| formula | theory | remark | result |
|---|---|---|---|
| a-Si–Y–La–O (27 at.% Si, 4.2 at.% Y, 3.5 at.% La and 65.4 at.% O) | ML-r2SCAN meta-GGA | a learned potential made the glass | estimated band gap including tail states 4.6 eV |
| a-Si–Sc–Hf–O (19 at.% Si, 15.1 at.% Sc, 1.8 at.% Hf and 64.2 at.% O) | ML-HSE06 hybrid DFT | a learned potential made the glass | estimated band gap including tail states 5.6 eV |
| amorphous S12Si4Se84 | ML-r2SCAN+D3 | a learned potential made the glass | estimated band gap excluding tail states 1.7 eV |
| a-SiAsTeS (atomic ratio Si:As:Te:S = 13:9:22:56) | ML-HSE06 hybrid DFT | a learned potential made the glass | estimated band gap excluding tail states 2.2 eV |
| amorphous Sb82Sc11Sr7 oxide | ML-HSE06 hybrid DFT | a learned potential made the glass | estimated band gap including tail states 3.7 eV |
| a-Si–Ti–Al–O (17.6 at.% Si, 9.7 at.% Ti, 7.3 at.% Al and 65.5 at.% O) | ML-HSE06 hybrid DFT | a learned potential made the glass | estimated band gap including tail states 4.5 eV |
| a-GeSiAsTeS (atomic ratio Ge:Si:As:Te:S = 20:6:32:23:19) | ML-r2SCAN+D3 | a learned potential made the glass | estimated band gap excluding tail states 1.3 eV |
| a-Si–Mg–Ti–O–N (33.9 at.% Si, 2.3 at.% Mg, 1.9 at.% Ti, 37.7 at.% O and 24.1 at.% N) | ML-HSE06 hybrid DFT | a learned potential made the glass | estimated band gap including tail states 3.3 eV |
| a-GeSiS (atomic ratio Ge:Si:S = 32:11:57) | ML-HSE06 hybrid DFT | a learned potential made the glass | estimated band gap excluding tail states 2.6 eV |
| amorphous Si44Ta40Ti16 oxynitride with 20% N | ML-r2SCAN meta-GGA | a learned potential made the glass | estimated band gap including tail states 2.4 eV |
| amorphous Si74Mg26 oxide | ML-r2SCAN meta-GGA | a learned potential made the glass | estimated band gap including tail states 4.5 eV |
| a-Y–Al–Ge–O (14.4 at.% Y, 13.3 at.% Al, 10.2 at.% Ge and 62 at.% O) | ML-r2SCAN meta-GGA | a learned potential made the glass | estimated band gap including tail states 4.1 eV |
| a-Si–Ti–Y–O (18 at.% Si, 12.2 at.% Ti, 3.7 at.% Y and 66 at.% O) | ML-r2SCAN meta-GGA | a learned potential made the glass | estimated band gap including tail states 3.3 eV |
| a-Si–Ti–Y–O (15.6 at.% Si, 15.2 at.% Ti, 3 at.% Y and 66.2 at.% O) | ML-r2SCAN meta-GGA | a learned potential made the glass | estimated band gap including tail states 3.2 eV |
| a-Si–Al–Y–Ti–O–N (23.1 at.% Si, 9.2 at.% Al, 6 at.% Y, 1.6 at.% Ti, 36.1 at.% O and 24.1 at.% N) | ML-HSE06 hybrid DFT | a learned potential made the glass | estimated band gap including tail states 3.7 eV |
| a-GeSiSeS (atomic ratio Ge:Si:Se:S = 22:26:6:46) | ML-r2SCAN+D3 | a learned potential made the glass | estimated band gap excluding tail states 2.0 eV |
| amorphous Ge59Y41 oxynitride with 40% N | ML-HSE06 hybrid DFT | a learned potential made the glass | estimated band gap including tail states 3.7 eV |
| a-Si–Al–Mg–O (23 at.% Si, 10.1 at.% Al, 2.9 at.% Mg and 64 at.% O) | ML-r2SCAN meta-GGA | a learned potential made the glass | estimated band gap including tail states 4.6 eV |
| a-Si–Y–Al–Ti–O–N (16.3 at.% Si, 12.8 at.% Y, 8.4 at.% Al, 2.4 at.% Ti, 42.1 at.% O and 18 at.% N) | ML-HSE06 hybrid DFT | a learned potential made the glass | estimated band gap including tail states 3.7 eV |
| amorphous Al41Ge32La27 oxide | ML-r2SCAN meta-GGA | a learned potential made the glass | estimated band gap including tail states 4.0 eV |
| a-GeSiSe (atomic ratio Ge:Si:Se = 17:14:69) | ML-HSE06 hybrid DFT | a learned potential made the glass | estimated band gap excluding tail states 2.5 eV |
| a-GaSbS (atomic ratio Ga:Sb:S = 9:21:70) | ML-HSE06 hybrid DFT | a learned potential made the glass | estimated band gap excluding tail states 1.9 eV |
| a-InGeSbSe (atomic ratio In:Ge:Sb:Se = 6:15:6:73) | ML-r2SCAN+D3 | a learned potential made the glass | estimated band gap excluding tail states 1.6 eV |
| amorphous Ge14As17Ga8Se61 | ML-r2SCAN+D3 | a learned potential made the glass | estimated band gap excluding tail states 1.7 eV |
| a-AsSbTe (atomic ratio As:Sb:Te = 13:25:62) | ML-HSE06 hybrid DFT | a learned potential made the glass | estimated band gap excluding tail states 1.2 eV |
| a-Si–Y–Al–O–N (30.1 at.% Si, 6.6 at.% Y, 1.9 at.% Al, 38 at.% O and 23.3 at.% N) | ML-HSE06 hybrid DFT | a learned potential made the glass | estimated band gap including tail states 4.5 eV |
| a-AsSbSe (atomic ratio As:Sb:Se = 41:3:56) | ML-r2SCAN+D3 | a learned potential made the glass | estimated band gap excluding tail states 1.7 eV |
| amorphous As7Sb5Se88 | ML-r2SCAN+D3 | a learned potential made the glass | estimated band gap excluding tail states 1.5 eV |
| amorphous Ge21Sb4Te45Se30 | ML-r2SCAN+D3 | a learned potential made the glass | estimated band gap excluding tail states 1.2 eV |
| a-Si–La–Al–O–N (18 at.% Si, 16.8 at.% La, 6.1 at.% Al, 36.6 at.% O and 22.5 at.% N) | ML-r2SCAN meta-GGA | a learned potential made the glass | estimated band gap including tail states 3.1 eV |
| amorphous Bi15Si16Se69 | ML-HSE06 hybrid DFT | a learned potential made the glass | estimated band gap excluding tail states 2.3 eV |
| a-SiAsS (atomic ratio Si:As:S = 21:22:57) | ML-HSE06 hybrid DFT | a learned potential made the glass | estimated band gap excluding tail states 3.1 eV |